Surrogate-model predictions

## 2H-MoS₂ (#194), Li interstitial paired with a N dopant on a S site
ML-HSE06 results
complex binding energy (> 0 is attractive) for neutral defects: 2.04 eV

## beta-Ga₂O₃, Cr interstitial paired with a Be dopant on a Ga site
ML-estimated HSE06 results
complex binding energy (> 0 is attractive) for Fermi level at the host's own trapped hole's level: 1.25 eV

## beta-Si₃N₄, C dopant on a Si site paired with a Be dopant on a Si site
ML-predicted HSE06 results
complex binding energy (> 0 is attractive) for Be_{Si}′′ + C_{Si}′′ -> (Be_{Si}-C_{Si})′′′′: -1.3 eV

## hexagonal GaN, P dopant on a Ga site paired with an Al dopant on a Ga site
ML-estimated HSE06 results
complex binding energy (> 0 is attractive) for Fermi energy at the valence band edge: -0.03 eV

## theta-Al₂O₃, Zn dopant on an Al site paired with an I dopant on an O site
estimated HSE06 results
complex binding energy (> 0 is attractive) for I_{O}•• + Zn_{Al}× -> (I_{O}-Zn_{Al})••: 1.55 eV

## 4H-SiC, Mg dopant on a C site paired with a B dopant on a Si site
ML-predicted HSE06 results
complex binding energy (> 0 is attractive) for B_{Si}′ + Mg_{C}′ -> (B_{Si}-Mg_{C})′′: 0.78 eV

## Si-I, O interstitial paired with the Na interstitial
estimated HSE06 results
complex binding energy (> 0 is attractive) for neutral defects: 0.35 eV

## monoclinic ZrO2 (P21/c), Ba on Zr's site next to Sr on Zr's site
surrogate HSE06 results
complex binding energy (> 0 is attractive) for Ba_{Zr}× + Sr_{Zr}× -> (Ba_{Zr}-Sr_{Zr})×: 1.54 eV

## HfO2 (Pca21), Ag on Hf's site next to Y on Hf's site
surrogate HSE06 results
complex binding energy (> 0 is attractive) for Ag_{Hf}′ + Y_{Hf}′ -> (Ag_{Hf}-Y_{Hf})′′: 0.15 eV

## zinc blende Si₀.₅Ge₀.₅, Fe interstitial paired with a P dopant on a Si site, ordered alloy
ML-HSE06 results
complex binding energy (> 0 is attractive) for neutral defects: 0.04 eV

## periclase (MgO), F interstitial paired with a Ba dopant on a Mg site
ML-HSE06 results
complex binding energy (> 0 is attractive) for Ba_{Mg}× + Fᵢ′ -> (Ba_{Mg}-Fᵢ)′: 0.64 eV

## C (#227), Cu interstitial paired with a substitutional Mg atom
ML-predicted HSE06 results
complex binding energy (> 0 is attractive) for Mg_{C}′′ + Cuᵢ• -> (Mg_{C}-Cuᵢ)′: 3.99 eV

## quartz (SiO₂) (#154), Re dopant on a Si site paired with a Nb dopant on a Si site
ML-predicted HSE06 results
complex binding energy (> 0 is attractive) for Nb_{Si}′ + Re_{Si}× -> (Nb_{Si}-Re_{Si})′: 1.29 eV

## ordered Hf₀.₅Zr₀.₅O₂ (#7), In dopant on a Hf site paired with a Ca dopant on a Zr site, ordered alloy
ML-estimated HSE06 results
complex binding energy (> 0 is attractive) for Ca_{Zr}′′ + In_{Hf}′ -> (Ca_{Zr}-In_{Hf})′′′: -0.25 eV

## tungstenite (WS₂) (#194), Fe interstitial paired with a N dopant on a S site
surrogate HSE06 results
complex binding energy (> 0 is attractive) for N_{S}′ + Feᵢ• -> (N_{S}-Feᵢ)×: 0.93 eV

## bixbyite In₂O₃ (#206), Lu dopant on an In site paired with an I dopant on an O site
estimated HSE06 results
complex binding energy (> 0 is attractive) for I_{O}• + Lu_{In}× -> (I_{O}-Lu_{In})•: 0.03 eV